Machine-learning estimates, not calculations

{"formula": "tetragonal zirconium monosulfide (001) on tetragonal zirconium silicon selenide (001)", "xc": "estimated r²SCAN+rVV10", "work of separation [J m-2]": 1.09}
{"formula": "hexagonal nickel nitride (0001) on hexagonal hafnium (0001)", "xc": "estimated r²SCAN+rVV10", "work of separation [J m-2]": 5.65}